Source of all values: a machine-learned model estimating the named method's output, not calculations or measurements. Some random noise has been added.

The association energy (energy released on pairing, with all species neutral) obtained with surrogate HSE06 for the W-on-Ge substitution immediately neighbouring the Cu-on-Si substitution in SiGe is 0.8 eV.
Surrogate HSE06 predicts the neutral-pair binding energy for a complex of one Na atom in an interstitial position and substitutional Se on the O site at nearest-neighbour separation in TiO2 (I41/amd) to be -0.3 eV.
In this work, the relaxed separation work (lower of the values for leaving the impurity on the film or on the substrate) for Fe2P-type Pd2Si(10-11) coated with Sn(100), with 6.3 atoms of Cl per square nanometre at the boundary (remark: this method has passed no lab check, and failed one on pairs that react) at the surrogate r2SCAN+rVV10 level is about 0.7 J/m2.
Density functional theory with surrogate r2SCAN+rVV10 puts the interfacial work of separation (both surfaces relaxed, impurity retained by the one that binds it more strongly) for Co(0001) on Mo2C(101) (ζ-Fe2N structure) with H at 7.1 atoms per nm² where the two meet (remark: this method has passed no lab check, and failed one on pairs that react) at 3.20 J/m².
For a system consisting of Nb(110) on YB-ended aluminium diboride-type YB2(11-21) with 2.1e14 atoms/cm² of Mg trapped beneath the film (remark: not checked against measurements), the surrogate r2SCAN relaxed work of separation is about 2.6 J/m2.
For the best-site segregation energy (interface minus semiconductor interior) for C at an interstitial site at the buried interface of IrSn2 (relaxed from COD 9009019)-covered Ge(110) (remark: an idealized interface), the surrogate r2SCAN value is -1.3 eV.
With surrogate r2SCAN, the interfacial dopant segregation energy for a single Co interstitial placed at the amorphous Ga0.9Al0.1O1.5-on-Si(001) interface (remark: an idealized interface; a learned potential made the glass) is about -0.3 eV.
